compound	space group	system	method	remark	result
InGeIrO6	P-31c	-	ML-r2SCAN	-	bulk modulus 186 GPa
Ca2NiRuO6	P21/c, No. 14	-	ML-r2SCAN	-	plasma frequency 1.00 eV
Pt2PdGe2	P4/nmm, No. 129	(001) slab	ML-RPBE	-	adsorption energy of Cl by RPBE -0.51 eV
SrxCa1−xTiO3 (x = 0.5)/KTaO3 heterojunction on KSbO3(001)	-	-	an ML model of a dielectric-dependent hybrid + SOC	this method failed a lab check	hole barrier from the first layer into the second 0.39 eV
Sc6NiCu5	Cmmm, No. 65	-	ML-r2SCAN	-	plasma frequency 4.75 eV
Bi4Ge3O12	I-43d, No. 220	-	ML-r2SCAN+rVV10	-	estimated band gap 4.17 eV
Mg3IrO6	R-3, No. 148	-	ML-r2SCAN	-	shear modulus 69 GPa
amorphous Si82Al18 oxynitride with 28% N	-	-	ML-r2SCAN+rVV10	a learned potential made the glass	Young's modulus 123 GPa
Sr3MnNb2O9	P-3m1	-	ML-r2SCAN+U	-	formation energy -3.12 eV/atom
YBiSe3	P21/m, No. 11	point defect Sn_Bi	ML-HSE06	further charges may be stable	transition level above valence band (0/-1) 0.89 eV
RaSbO3	Fm-3m, No. 225	-	ML-r2SCAN	-	formation energy -2.11 eV/atom
a-Ge–Si–As–Se–S (21 at.% Ge, 25 at.% Si, 5 at.% As, 20 at.% Se and 29 at.% S)	-	-	ML-HSE06	a learned potential made the glass	estimated gap without tail states 2.27 eV
Pd4Se (001) [P-421c]/InF3 (0001) [R-3c]	-	-	ML-r2SCAN+rVV10	this method failed a lab check	work of separation 0.93 J/m²
MnTiO3	Pnma	(100) surface	ML-r2SCAN+rVV10	-	surface energy 1.40 J/m2
Cs2MnP2O7	Pnma, No. 62	-	ML-r2SCAN+U	without LO-TO splitting	highest zone-center phonon frequency 1194 cm-1
Ag2Au4Ir6Sb8S7Se9	P3, No. 143	-	ML-r2SCAN+rVV10	-	bulk modulus 110 GPa